Values estimated by a neural network for materials that may not exist (not simulated directly)

Calculations on Cu3Ag3Bi2Au2 (P3m1) with ML-r2SCAN yield a crystallographic density Dx of 11.9 g cm⁻³.
Calculations on Mn5Pt (Cmmm) with ML-r2SCAN yield a ρλ figure of merit along the worst transport axis of 21.8 ×10⁻¹⁶ Ω m².
Calculations on Mn2TaBiO6 (P-1) with ML-r2SCAN+U yield an energetic preference for ferromagnetism over the lowest-lying alternative ordering of -16 meV per magnetic atom.
Calculations on TaNb5Os6 (Pmm2) with ML-r2SCAN yield an unscreened Drude plasma energy of 4.37 eV.
Calculations on SiSnTe2S2 (100) (C2) with ML-r2SCAN yield a predicted surface gap of 0.85 eV.
With ML-r2SCAN, we obtain for Mg2Al (F-43m) an elastic modulus (E) of 64 GPa.
Calculations on ScWIrPt (Im-3m) with ML-r2SCAN yield a real permittivity ε′ at 633 nm of -2.6.
With ML-r2SCAN, we obtain for YZnPt2 (R-3m) an E_coh with spin-orbit coupling of 5.01 eV atom⁻¹.